Estimates, from a fitted model

# ML-estimated characteristic Debye temperature [K]; ML-estimated energy of formation [eV/atom]; ML-estimated highest phonon frequency [cm⁻¹]; ML-estimated polycrystalline bulk modulus [GPa]; ML-estimated volume per atom [Å³]
LaCu2Au3 is 210 -0.40 188 110 18.4
Al₃Ag₂ is 320 -0.05 292 92 17.0
Ba₃Rh₂Ge₄ [C2/m] is 210 -0.73 267 47.8 26
Ba₂Cu₂Bi₂O₇ is 270 -1.74 596 61 16.1
Si₂Fe₂O₇ is 610 -2.46 1072 125 11.0
NbNi₂B₂ is 560 -0.53 735 262 9.9
As0.3Sb0.7 is 220 -0.03 184 42.3 27
CoO6RhSr3 is 350 -2.27 630 127 13.4
Sr₂MnS₃ is 310 -1.98 303 56 24
FeGa₄ is 370 -0.17 318 95 16.4
HgGeS₃ is 190 -0.39 431 27.0 23
Sc₃Ga₁₈W₂ is 310 -0.33 276 95 16.9
Tb₂Si₂Ni is 370 -0.86 346 100 19.0
Nd₀.₀₉Tm₀.₈₁Al₆Fe₆ is 500 -0.34 415 142 13.9
V₀.₉₇Ta₀.₀₃ is 370 -0.05 281 162 13.9
FeLiSe2 is 220 -0.76 331 32.9 22
YLu₆Sn₆ is 230 -0.76 187 71 26
Ba₀.₈Sr₀.₂Pb₃ is 130 -0.46 127 34.3 33
TiAlPt₂ is 240 -0.91 288 202 15.0
Sc₅ZnP [P4/mmm] is 380 -0.66 326 77 21
Ir0.58Rh0.36Se1.6S0.4 is 250 -0.46 352 112 18.6
Zr₃.₄Nb₂Sn₀.₆ is 230 -0.26 256 115 21
CdPdSi₃ is 340 -0.20 372 106 17.3
BaMn₃N is 320 -0.47 464 79 16.7